Estimates, from a fitted model

ML-estimated bandgap [eV]
Rb2Cd3Ge2S8: 2.94
Ta1.88Nb0.12CoO5.85N0.1: 2.98
Nb2Se4O13 (Pc): 3.66
Bi8Te6.3S0.7Se5: 0.28
Rb2ErAgS4: 2.29
Mo0.8W0.2S2: 1.97
potassium sodium gadolinium iodide K2NaGdI6: 3.29
BaSiOSe2: 3.72
Ba3Bi1.3Nd0.7TeO9: 2.58
MgSc2SiPdSe7: 1.32
La2MoO10Te2: 3.47
LiMgV0.16P0.84O4: 4.04
Ca8Mn1.6Zn0.4IrO14: 1.19
SrNa4Sb5In3: 0.50
Na10Yb3In2Ag3S14: 2.27
barium thulium lutetium telluride BaTm1.92Lu0.08Te4: 1.41
BaCoAgWO6: 2.05
La2AlBrO4: 5.57
KSiBS4: 4.03
SrCuSeO (Cmcm): 1.00
praseodymium lutetium vanadium oxide Pr0.1Lu0.9VO4: 3.67
Rb2Ge(PSe3)2: 1.86
indium aluminum arsenide In0.03Al0.97As: 2.23
FeVH3PO7: 2.28
aluminum gallium phosphide Al0.46Ga0.54P: 2.37
Na4SiNi2O6: 3.26
tin sulfide SnS3: 1.96
cadmium lead selenide Cd0.86Pb0.14Se: 1.69
Si0.75Ge0.25SbTe3: 0.57
cesium vanadium copper sulfide Cs2VCuS4: 1.80
CaY2Ni0.57Zn0.43O5: 3.55
Pb0.6Sn0.4S: 0.91